These calculated values have been blurred a little, so none is exact

At the approximate HSE06 hybrid DFT level, a sulfur–fluorine defect pair (S(O)–F(i)) in monoclinic HfO2 in P2_1/c (remark: S_O–F_i(+5) can rearrange into a lower defect; the host may rearrange around S_O–F_i(+5); S_O–F_i(+5) may not be converged; S_O–F_i can rearrange into a lower defect; the host may rearrange around S_O(+6); S_O(+6) may not be converged; F_i can rearrange into a lower defect) shows a binding energy (S(O)•••••• + F(i)′ -> (S(O)–F(i))•••••, positive if bound) of 2.76 eV.